Estimates for ideal, clean interfaces

Within ML-r2SCAN+rVV10, I41/a SrWO4(001) on Cmc21 Rb2Se3(010) is found to have a work of separation per unit area of 0.45 J/m^2.

a film of V2B3(010) on Pt(100) was studied in ML-r2SCAN+rVV10, where its work of separation per unit area equals 5.27 J/m^2.

a film of NbO(100) on cubic CdS(100) was studied in ML-r2SCAN+rVV10 (remark: this method failed a lab check: work of separation), where its work of separation per unit area equals 2.43 J/m^2.

a film of RbPrSe2(10-11) on AlGaN2(010) [wurtzite (10-10)] was studied in ML-r2SCAN+rVV10, where its work of separation per unit area equals 0.68 J/m^2.

Within ML-r2SCAN+rVV10, a film of YPt2(100) on BiGaO3(001) (remark: this method failed a lab check: work of separation) is found to have a work of separation per unit area of 2.01 J/m^2.

Within ML-r2SCAN+rVV10, a film of NiSi(111) on BaPd(111) is found to have a work of separation per unit area of 2.51 J/m^2.

a film of RhTe(10-11) on TiSe2(0001) was studied in ML-r2SCAN+rVV10, where its work of separation per unit area equals 0.76 J/m^2.

Within ML-r2SCAN+rVV10, a film of hexagonal La(0001) on AlP(111)B (remark: this method failed a lab check: work of separation) is found to have a work of separation per unit area of 2.41 J/m^2.

Within ML-r2SCAN+rVV10, a Ni(111) coating on B-terminated ReB2(0001) (remark: this method has passed no lab check, and failed one on pairs that react) is found to have an interface separation energy of 4.19 J/m^2.

Within ML-r2SCAN+rVV10, a Pb(111) coating on Mo2C(111) (remark: this method has passed no lab check, and failed one on pairs that react) is found to have an interface separation energy of 2.1 J/m^2.

Au(001) on Mo2C(110) (ζ-Fe2N structure) was studied in ML-r2SCAN+rVV10 (remark: this method has passed no lab check, and failed one on pairs that react), where its interface separation energy equals 3.32 J/m^2.

Within ML-r2SCAN+rVV10, a film of Pt2Si3(0001) on NbSe3(10-1) is found to have a work of separation per unit area of 0.72 J/m^2.

a film of NbAu2(11-20) on TaSi2(0001) was studied in ML-r2SCAN+rVV10, where its work of separation per unit area equals 3.9 J/m^2.

P3121 Te(10-10) on R-3m RbYS2(10-14) was studied in ML-r2SCAN+rVV10, where its work of separation per unit area equals 0.35 J/m^2.

Within ML-r2SCAN+rVV10, a film of Fe(100) on AgScSe2(0001) (remark: this method failed a lab check: work of separation) is found to have a work of separation per unit area of 1.3 J/m^2.

a film of HfRu(110) on Mg2Si(111) was studied in ML-r2SCAN+rVV10 (remark: this method failed a lab check: work of separation), where its work of separation per unit area equals 1.85 J/m^2.

a film of Th(111) on YCo5(11-21) was studied in ML-r2SCAN+rVV10, where its work of separation per unit area equals 3.57 J/m^2.

Fm-3m LaTe(100) on Pnma Mg2SiO4(100) was studied in ML-r2SCAN+rVV10 (remark: this method failed a lab check: work of separation), where its work of separation per unit area equals 0.87 J/m^2.

Within ML-r2SCAN+rVV10, Pnma CoB(210) on I41/a SrMoO4(001) (remark: this method failed a lab check: work of separation) is found to have a work of separation per unit area of 0.75 J/m^2.

Within ML-r2SCAN+rVV10, a film of K2PtS2(001) on KCl(100) is found to have a work of separation per unit area of 0.28 J/m^2.

Within ML-r2SCAN+rVV10, an Al3Sc(111) coating on TaC(001) (remark: this method has passed no lab check, and failed one on pairs that react) is found to have an interface separation energy of 1.94 J/m^2.

a film of TaC(100) on GeS(100) was studied in ML-r2SCAN+rVV10 (remark: this method failed a lab check: work of separation), where its work of separation per unit area equals 0.78 J/m^2.

a film of In(001) on BaAgSb(0001) was studied in ML-r2SCAN+rVV10 (remark: this method failed a lab check: work of separation), where its work of separation per unit area equals 1.02 J/m^2.

a film of NbAu2(10-11) on Ir(111) was studied in ML-r2SCAN+rVV10, where its work of separation per unit area equals 4.35 J/m^2.

a film of Co2MnGe(100) on RuP2(101) was studied in ML-r2SCAN+rVV10 (remark: this method failed a lab check: work of separation), where its work of separation per unit area equals 4.03 J/m^2.

Within ML-r2SCAN+rVV10, a film of Ti8C5(01-12) on TiS2(0001) (remark: this method failed a lab check: work of separation) is found to have a work of separation per unit area of 1.98 J/m^2.

Within ML-r2SCAN+rVV10, a film of LaMg3(110) on Mg(10-10) is found to have a work of separation per unit area of 1.5 J/m^2.

Within ML-r2SCAN+rVV10, a film of ScPt3(100) on hexagonal Si3N4(10-10) (remark: this method failed a lab check: work of separation) is found to have a work of separation per unit area of 2.97 J/m^2.

a film of Ag2F(10-10) on YCuO2(11-20) was studied in ML-r2SCAN+rVV10 (remark: this method failed a lab check: work of separation), where its work of separation per unit area equals 1.58 J/m^2.

a film of MnIr(101) on PtF4(010) was studied in ML-r2SCAN+rVV10 (remark: this method failed a lab check: work of separation), where its work of separation per unit area equals 3.79 J/m^2.

P213 CoSi(100) on I4/mmm Cs2HgO2(110) was studied in ML-r2SCAN+rVV10 (remark: this method failed a lab check: work of separation), where its work of separation per unit area equals 1.11 J/m^2.

Within ML-r2SCAN+rVV10, Pm-3m ZrRu(111) on C2/m Ni3Sn4(100) is found to have a work of separation per unit area of 3.81 J/m^2.